# ML estimates for known or invented materials (not simulated directly)

| compound | symmetry | case | functional | remark | result |
|---|---|---|---|---|---|
| amorphous antimony-selenium-sulfur (23 at.% Sb, 15 at.% Se and 62 at.% S) | - | - | ML-HSE | a learned potential made the glass | predicted Eg (without band tails) 1.85 eV |
| lead platinum oxide (Pb2PtO4) | P42/mbc, No. 135 | - | ML-r²SCAN | - | high-frequency dielectric constant 6.14 |
| SbV3O9 | C2/c, No. 15 | H_i | ML-r2SCAN with HSE06 band edges | further charges may be stable | E(0/+1) - E_VBM 1.93 eV |
| barium magnesium aluminum oxide (BaMg2Al6O12) | P-6, No. 174 | - | ML-r²SCAN | - | formation energy -3.23 eV per atom |
| P-3m1 Pr2O3(0001) on I-42d AgAlTe2(110) | - | - | ML-r2SCAN+rVV10 with HSE06 band edges | 4f levels left out | valence band step from the substrate to the film -2.28 eV |
| PbZrO3 | Pbam | Al on Zr's site | an ML model of the study of a defect (r2SCAN, against HSE06's band edges, with one trapped carrier's self-interaction removed) | further charges may be stable | ΔHf of the defect at EF = E_VBM + Eg/2 in its most favorable growth limit 0.23 eV |
| Y-Pt-Cu-Zn compound Y6PtCu23Zn6 | P3m1, No. 156 | (01-12)-oriented surface | ML-GGA-PBEsol | - | specific surface energy 1.57 J/m^2 |
| NiCu4Si2S7(111) surface | P1, No. 1 | - | ML-r2SCAN+rVV10 | - | specific surface energy 0.67 J/m^2 |